Sc$_{2}$Fe$_{4}$CuAu$_{3}$O$_{12}$ (R-3)
functional: ML-HSE06, on the structure from r2SCAN+U
optical dielectric constant: 6.77

GaTe glass (atomic ratio Ga:Te = 7:93)
functional: ML-r2SCAN+rVV10
remark: a learned potential made the glass
density: 5.67 g/cm³

tetragonal Pb$_{2}$ZrTiO$_{6}$(110) [perovskite (100)]/tetragonal AgAlTe$_{2}$(103) heterointerface
functional: ML-r2SCAN+rVV10 with HSE06 band edges
valence-band edge of Pb$_{2}$ZrTiO$_{6}$ above that of AgAlTe$_{2}$: -1.71 eV

SrPbSiO$_{5}$ (C2/c), T/K = 300
functional: ML-DFT (r2SCAN)
lattice thermal conductivity without isotope scattering: 2.07 W m-1 K-1

cubic LuNiSb(100)/tetragonal ZnIn$_{2}$Se$_{4}$(001) heterointerface, coincidence cell 2
functional: ML-r2SCAN+rVV10 with HSE06 band edges
valence-band edge of LuNiSb above that of ZnIn$_{2}$Se$_{4}$: 1.54 eV

junction between BiInO$_{3}$ and LaScO$_{3}$, strained to LaScO$_{3}$ (001)
functional: an ML model of a dielectric-dependent hybrid + spin-orbit coupling
remark: this method failed a lab check
conduction-band edge of LaScO$_{3}$ above that of BiInO$_{3}$: 1.90 eV

Ca$_{3}$Pt$_{8}$Hg (R3m)
functional: ML-r2SCAN+rVV10
modulus of rigidity (G): 67 GPa

junction between GaAsSb (43.75% Sb) and AlAsSb (31.25% Sb), strained to In$_{0.75}$Al$_{0.25}$As (001)
functional: ML-HSE06 + spin-orbit coupling
remark: this method failed a lab check
conduction-band edge of AlAs$_{0.6875}$Sb$_{0.3125}$ above that of GaAs$_{0.5625}$Sb$_{0.4375}$: 0.40 eV